According to ML-r²SCAN+rVV10, Cu₂Se (dicopper selenide) (space group P4/nmm) (remark: without LO-TO splitting) has an ω_max(Γ) of 221 1/cm.
According to ML-r²SCAN+U+rVV10, CuPBr₂ (space group Pm) has an electron effective mass m* of 0.59 mₑ.
According to an ML model of a learned potential, glassy Y₀.₆Si₀.₃₂Ta₀.₀₈O₁.₀₅₉N₀.₄₅₄ has a volumetric mass density of 4.89 g/cm^3.
At the ML-HSE06 on a learned potential's paths level, Ni migration by the vacancy mechanism in Mg13VNi2Ge2O18 (space group P-1) (charge: 2, path: the easiest) shows a migration energy barrier of 1.94 eV.
According to ML-HSE06+SOC, the junction between AlₓGa₁₋ₓN (x = 0.9375) and ZnO, (0001) orientation, at the in-plane lattice constant of ZnO (remark: this method failed a lab check) has an Ev(Al₀.₉₃₇₅Ga₀.₀₆₂₅N) - Ev(ZnO) of -0.41 eV.
At the ML-r2SCAN meta-GGA level, SrAg₄Nb₄ (space group Pmn2₁) shows an intraband plasma frequency of 3.00 eV.
At the ML-r²SCAN+rVV10 level, the (01-15) surface of Cs3Au3Bi2 (space group R-3m) (from the bulk band edges) shows an ionization potential (IP) of 3.21 eV.
According to ML-r2SCAN meta-GGA, Pd dissolved in Co (hcp) at 500 K has a grain-boundary segregation free energy ΔG_seg of -0.26 eV.
According to ML-r²SCANh, Nb₇Cu₂₄SiO₃₂ (space group P2₁/c) has an ion-clamped dielectric constant of 6.07.
At the ML-r2SCAN meta-GGA level, Ba₃Y₂Fe₄O₁₂ (space group P2₁/m) shows an ion-clamped dielectric constant of 4.85.
At the ML-r²SCAN+rVV10 with HSE06 band edges level, R-3m PtCoO2(11-20) on P42/nmc HfO2(001) (remark: this method failed a lab check) shows an electron barrier height of 2.82 eV.
At the ML-r²SCAN+rVV10 with HSE06 band edges level, NaCl(100) deposited on HgCdO₂(111̄) shows an Ev(NaCl) - Ev(HgCdO₂) of -1.58 eV.
At the ML-r²SCAN with HSE06 band edges level, bromine substituting for antimony (Br_Sb) in half-Heusler TmPtSb (remark: further charges may be stable; 4f levels left out) shows a transition level ε(0/+) measured from the VBM of 0.51 eV.
At the ML-r2SCAN meta-GGA level, LiVFe₂Si₂ (space group P3̄m1) (remark: without LO-TO splitting) shows an ω_max(Γ) of 450 1/cm.
At the ML-r²SCAN+rVV10 with HSE06 band edges level, PrBr₃(101̄0) deposited on SrGd₂O₄(001) (remark: 4f levels left out) shows an Ev(PrBr₃) - Ev(SrGd₂O₄) of -0.29 eV.
According to ML-r²SCAN+rVV10 with HSE06 band edges, a selenium-on-cadmium antisite defect (Se_Cd) in ordered Cd₀.₅Zn₀.₅Se (space group I4̄2d) (remark: further charges may be stable) has a transition level ε(0/+) measured from the VBM of 0.48 eV.